Machine-learning estimates, not calculations

{"compound": "4H-SiC", "system": "first-neighbour pair formed by Sc at a site normally held by Si and a single Co interstitial", "method": "ML-HSE06", "association energy for Sc_Si(-1) + Co_i(+2) → Sc_Si–Co_i(+1) [eV]": 1.59}
{"compound": "baddeleyite-type HfO2", "system": "Be_Hf-Ti_Hf complex", "method": "estimated HSE06", "remark": "shallow levels aren't counted", "transition level above valence band (+2/+1) [eV]": 0.31}